In place of calculations or measurements, all entries below give a machine-learned model's estimate of what the named method would yield. Some random noise has been added.

With exchange and correlation described by estimated HSE06, the binding energy E_b (positive if bound) for neutral defects for yttrium substituting for titanium adjacent to phosphorus substituting for oxygen (Y_Ti–P_O) in anatase titania (I4_1/amd) is about 0.7 eV.
The estimated r²SCAN prediction for the segregation energy (energy change on moving the dopant from inside the semiconductor to its most stable interface site) of an interstitial Ti atom at the interface that SiGe(001) forms with V₃Si (A15) (remark: an idealized interface) is -2.2 eV.
What does estimated r²SCAN give for the segregation energy (negative when the best interface site is more stable than a site inside the semiconductor) of Ge occupying one Si site where Pd₃B meets Si(001) (remark: an idealized interface)? about 0.11 eV.
Going by estimated r2SCAN+rVV10, the impurity-modified work of separation for a film of Al(111) on HfSi₂(101) with Cl at 12.7 atoms per nm² at the interface (remark: this method has passed no lab check, and failed one on pairs that react) should be 1.32 J m⁻².
The short answer is that the estimated r²SCAN interfacial segregation energy for a single O interstitial at the Hf₂Au/Si(110) interface (remark: an idealized interface) is about -1.1 eV.
The predicted relaxed work of separation (impurity left on the energetically preferred surface) for the Pt(001)/IrO₂(110) interface with a sheet density of 1.3e15 Ti atoms per cm² (remark: this method has passed no lab check, and failed one on pairs that react), using estimated r2SCAN+rVV10, is about 6.2 J m⁻².
The estimated HSE06 data give the attachment energy (one extra neutral interstitial joining a neutral cluster, positive if bound) for the O interstitial trapped by a monovacancy with three Te substituted in its first shell in diamond cubic Si (Fd-3m) as 0.69 eV.
For the energy of segregation (dopant at the optimal interface site minus dopant in the semiconductor) of the Nb_i defect at the interface of Ge(001) with an overlayer of amorphous Al₀.₈Y₀.₂O₁.₅ (remark: an idealized interface; a learned potential made the glass), estimated r²SCAN yields -3.30 eV.
The estimated r²SCAN prediction for the energy of segregation (dopant at the optimal interface site minus dopant in the semiconductor) of an interstitial Ru atom at the plane of contact between Ta₂Ni and Si(001) (remark: an idealized interface) is -2.9 eV.
